YAu2Al2(112) slab in P4/nmm by an ML model of the study of adsorption in HSE06 (starting from r2SCAN's structures) -> adsorption energy E_ads of COOH calculated with the HSE06 hybrid functional -1.7 eV
Nb2S5(111) slab in C2/c by an ML model of the study of adsorption in HSE06+D4 (starting from r2SCAN's structures) -> E_ads of CO (HSE06+D4) -0.7 eV
Ir3O4F in C2/m, (111) surface by an ML model of the study of adsorption in HSE06+D4 (starting from r2SCAN's structures) -> E_ads of CO (HSE06+D4) -2.6 eV
Ca3Nb7Si4 in C2/m, (112) surface by ML-RPBE -> DFT-RPBE adsorption energy E_ads of H -1.1 eV
Cs2Mo3Sb3(10-10) slab in P-6m2 by ML-RPBE -> DFT-RPBE adsorption energy E_ads of N 1.1 eV
Sc4Mo12N21 in P-62m, (10-10) surface by an ML model of the study of adsorption in HSE06 (starting from r2SCAN's structures) -> adsorption energy E_ads of CO calculated with the HSE06 hybrid functional -2.1 eV
Ga2Ge7(111) slab in Pmna by ML-RPBE -> RPBE Ead(CO) -0.4 eV
LaGa2Ru(010) slab in Cmcm by an ML model of the study of adsorption in HSE06+D4 (starting from r2SCAN's structures) -> E_ads of H2O (HSE06+D4) -0.7 eV
Pd6CuZn2(301) slab in P42/mnm by ML-RPBE -> DFT-RPBE adsorption energy E_ads of H -0.4 eV
UPaTa2C4(01-18) slab in R3m by an ML model of the study of adsorption in HSE06+D4 (starting from r2SCAN's structures) -> E_ads(S) from HSE06+D4 -2.9 eV
Ru2Zr3Sn4(100) slab in P21/c by ML-r2SCAN -> energy of fluorine adsorption with the regularized-restored SCAN (r²SCAN) functional -1.8 eV
La4InSi3(001) slab in Pmm2 by ML-RPBE -> DFT-RPBE adsorption energy E_ads of C 2.4 eV
HfGeTeSe2 in Pnma, (001) surface by an ML model of the study of adsorption in HSE06+D4 (starting from r2SCAN's structures) -> E_ads(O) from HSE06+D4 1.3 eV
W6Ge7(0001) slab in R-3m by ML-RPBE -> DFT-RPBE adsorption energy E_ads of H -0.3 eV
NiV3(10-10) slab in P63/mmc by ML-RPBE -> DFT-RPBE adsorption energy E_ads of O -2.3 eV
Mo5Ge3(201) slab in Cmce by ML-r2SCAN -> adsorption energy of NH2 calculated with the r²SCAN functional -1.0 eV
Ti5Si4 in P41212, (101) surface by an ML model of the study of adsorption in HSE06+D4 (starting from r2SCAN's structures) -> E_ads(S) from HSE06+D4 -3.3 eV
MoHg(111) slab in Cmcm by ML-RPBE -> DFT-RPBE adsorption energy E_ads of H -0.2 eV
FeCo14Ga in Amm2, (100) surface by ML-RPBE -> DFT-RPBE adsorption energy E_ads of N -0.3 eV
Ta2Mo2C3(20-1) slab in C2/m by an ML model of the study of adsorption in HSE06+D4 (starting from r2SCAN's structures) -> E_ads(H) from HSE06+D4 -0.7 eV
La2YAsP2(20-1) slab in C2/m by ML-r2SCAN -> energy of hydrogen adsorption with the regularized-restored SCAN (r²SCAN) functional 0.2 eV
Ba6InSb2P7(120) slab in Pna21 by an ML model of the study of adsorption in HSE06+D4 (starting from r2SCAN+rVV10's structures) -> E_ads(S) from HSE06+D4 -1.4 eV
LaYRu in I4mm, (103) surface by ML-r2SCAN -> energy of fluorine adsorption with the regularized-restored SCAN (r²SCAN) functional -3.1 eV
ordered Hf0.5Ti0.5Pd7Au4(10-17) slab in R-3m by an ML model of the study of adsorption in HSE06 (starting from r2SCAN's structures) -> ΔE_H* (HSE06) -0.6 eV